In place of calculations or measurements, all entries below give a machine-learned model's estimate of what the named method would yield. Some random noise has been added.

According to surrogate r2SCAN+rVV10, the relaxed film-substrate work of separation for NiAl(110) on N-terminated ε-TaN-type TaN(11-21) with H at a dose of 1.3e15 cm^-2 between them (remark: this method has passed no lab check, and failed one on pairs that react) equals 1.6 J/m².
Using surrogate HSE, we find that the complex binding energy for neutral pair from neutral constituents (positive means attraction) for Vac$_\text{Sc}$–Au$_\text{i}$ in cubic Sc$_2$O$_3$ (Ia$\bar{3}$) is 5.94 eV.
System: substitutional vanadium on the silicon site adjacent to substitutional bromine on the oxygen site in quartz (silicon(IV) oxide) (No. 154); functional: surrogate HSE; binding energy (isolated defects minus complex) for neutral pair from neutral constituents: 1.3 eV.
The table lists the surrogate r²SCAN solute segregation energy (energy with the dopant at its preferred interface site less that with it in the semiconductor) for an interstitial Zn atom sitting between the Hf5Si3 (Mn5Si3 type) film and the SiGe(110) surface (remark: an idealized interface) as -1.55 eV.
Surrogate r²SCAN segregation energy (final minus initial energy as the dopant leaves the semiconductor interior for the best interface site) for an interface between IrGe and Ge(110) containing substitutional As (remark: an idealized interface): -1.3 eV.
System: a complex of a cadmium dopant on a tin site and an indium dopant on a tin site in rutile SnO$_{2}$ (No. 136); functional: surrogate HSE; binding energy of the complex (neutral pair from neutral constituents, energy released on pairing): -0.08 eV.
Note on an interface holding P at 7.1 atoms per nm² between TiN(001) and ReB2(11-20) (remark: not checked against measurements): film-substrate work of separation (including relaxation, with the impurity remaining on the surface where it is more stable) with surrogate r²SCAN is about 0.25 J/m².
Modelling an interstitial Cr atom paired with a Li-for-Ge substitution (Cr$_{\mathrm{i}}$–Li$_{\mathrm{Ge}}$) in zinc blende SiGe (F$\bar{4}$3m, long-range-ordered alloy) with surrogate HSE, one finds that the binding energy (positive if they attract) (between neutral defects) is 2.29 eV.
For Li<sub>Ge</sub>–W<sub>Ge</sub> in germanium, the binding energy (positive if they attract) (between neutral defects) expected from surrogate HSE is about 1.92 eV.
System: the CuAu(101)/MoO2(-101) stack with B at an areal density of 3.7 nm^-2 between the layers (remark: not checked against measurements); functional: surrogate r²SCAN; impurity-modified work of separation: about 0.7 J/m².
For a Se–H defect pair (Se_O–H_i) in HfZrO4 (Pc, no. 7, compositionally ordered alloy), the surrogate HSE association energy (> 0 is attractive) for neutral pair from neutral constituents is -0.4 eV.
For a layer of La(111) on a substrate of VB(101) with a sheet density of 1.3e15 B atoms per cm² sandwiched between them (remark: not checked against measurements), surrogate r²SCAN gives the relaxed separation energy per unit area as 3.33 J/m².
Surrogate HSE pair binding energy (neutral defects, positive if bound) for the complex formed by a Sb atom occupying an O lattice site and an As atom occupying an O lattice site in alpha-quartz SiO2 (#154): 1.0 eV.
